Surrogate-model predictions

| Formula | Space group | System | Method | Remark | Result |
|---|---|---|---|---|---|
| β-silicon nitride | - | Ag_Si-v_N complex | ML-estimated HSE06 | shallow levels aren't counted | (2+/0) transition level above the valence band 0.73 eV |
| cubic Y2O3 | Ia-3 | Zr on Y's site next to interstitial vanadium (V, which isn't a vacancy) | surrogate HSE06 | shallow levels aren't counted | (+/0) donor level above the valence band 4.75 eV |
| β-Ga2O3 | C2/m | Be on Ga's site next to K on Ga's site | ML-predicted HSE06 | shallow levels aren't counted | (0/-) acceptor level above the valence band 1.38 eV |
| monoclinic HfO2 | P21/c | Mn on Hf's site next to interstitial Li | ML-predicted HSE06 | shallow levels aren't counted | (-/2-) double acceptor level above the valence band 4.56 eV |
| 4H-SiC | P63mc | Zr on Si's site next to interstitial Na | ML-estimated HSE06 | shallow levels aren't counted | (+/0) donor level above the valence band 2.47 eV |
| zinc-blende GaP | F-43m | S on P's site next to a vacancy of P | ML-HSE06 | shallow levels aren't counted | (0/-) acceptor level above the valence band 1.73 eV |
| 2H-WS2 | P63/mmc | Hf on W's site next to Mo on W's site | estimated HSE06 | shallow levels aren't counted | (-/2-) double acceptor level above the valence band 0.6 eV |
| aluminum nitride | - | Fe_Al-Hf_Al complex | ML-estimated HSE06 | shallow levels aren't counted | (0/-) acceptor level above the valence band 5.11 eV |